Output of a DFT surrogate for possibly hypothetical materials.

Calculations on Ba<sub>3</sub>MgS<sub>4</sub> (Cmmm, orthorhombic) with ML-HSE06 yield an electronic permittivity of 4.66.
Calculations on MgBa<sub>3</sub>O<sub>4</sub> (Pmn2<sub>1</sub>, orthorhombic) with ML-HSE06 yield an electronic permittivity of 3.43.
With ML-HSE06, we obtain for BaSc2F8 (C2/m) an electronic permittivity of 2.56.
Calculations on sodium vanadium trioxide (R-3, rhombohedral) with ML-HSE06 yield an electronic permittivity of 4.22.
With ML-HSE06, we obtain for Rb<sub>3</sub>As<sub>5</sub>O<sub>14</sub> (P31m, trigonal) an electronic permittivity of 2.73.
Calculations on bismuth orthophosphate (Cc, monoclinic) with ML-r2SCANh yield an electronic permittivity of 3.77.
With ML-r2SCAN, we obtain for Sr2SiO4 (P21/c) an electronic permittivity by r2SCAN of 3.05.
Calculations on AlMo<sub>2</sub>(BO<sub>3</sub>)<sub>3</sub> (C2/c, monoclinic) with ML-HSE06 yield an electronic permittivity of 3.74.
Calculations on Ni<sub>2</sub>ZrO<sub>4</sub> (P4<sub>1</sub>, tetragonal) with ML-r2SCAN+U and HSE06 yield an electronic permittivity of 4.53.
Calculations on CaCuTeF (Amm2, orthorhombic) with ML-HSE06 yield an electronic permittivity of 5.90.
Calculations on SiTe (Cm) with ML-r2SCAN and r2SCAN+rVV10 yield an electronic permittivity of 9.8.
Calculations on GaSi3N5 (P1) with ML-r2SCAN yield an electronic permittivity of 4.35.
Calculations on La<sub>7</sub>GaO<sub>19</sub> (Pnma, orthorhombic) with ML-r2SCAN yield an electronic permittivity by r2SCAN of 3.99.
Calculations on Y<sub>6</sub>Ti<sub>3</sub>Te<sub>9</sub>As<sub>2</sub>Ru<sub>3</sub> (P-1, triclinic) with ML-HSE06 yield an electronic permittivity of 14.0.
With ML-HSE06, we obtain for MnGeSb2O8 (Cmmm) an electronic permittivity of 4.12.
Calculations on C<sub>17</sub>H<sub>12</sub>O<sub>4</sub> (P-1, triclinic) with ML-HSE06 yield an electronic permittivity of 3.07.